Estimated by a model fitted to DFT

compound & symmetry & system & method & remark & result \\
\hline
monoclinic HfO2 & - & one Cu atom in an interstitial position and Al occupying one Hf site side by side & ML-estimated HSE06 & - & binding energy of the +1 complex 1.53 eV \\
theta-Al2O3 & - & V_Al-V_Al complex & ML-predicted HSE06 & - & binding energy for E_F pinned at mid-gap -2.27 eV \\
Hf0.5Zr0.5O2 in hafnia's polar orthorhombic form, with Hf and Zr in alternate (001) planes & - & mobile interstitial Au, q = +1 & estimated HSE06 & - & migration barrier 1.27 eV \\
SiC & F-43m & +4 state of substitutional Hf on the Si sublattice diffusing with a Si vacancy, 3C & ML-predicted r2SCAN & - & activation energy for migration 4.96 eV \\
Si2N2O & - & 0 state of interstitial W, orthorhombic & ML-predicted HSE06 & - & migration energy 0.96 eV \\
alpha-quartz silica & P3$_2$21 & pair made of the vanadium interstitial and silicon-site germanium & estimated HSE & shallow levels aren't counted & (0/+) CTL above the VBM 4.8 eV \\
alpha-quartz GeO₂ & - & vanadium interstitial paired with an In-for-Ge substitution & ML-HSE & - & binding energy (positive if they attract) (between neutral defects) 4.72 eV \\
zinc-blende GaAs & - & La substituting for Ga directly beside one Mn atom in place of a host Ga atom & ML-estimated HSE06 & shallow levels aren't counted & thermodynamic charge transition level (+1/0) from the valence band 0.11 eV \\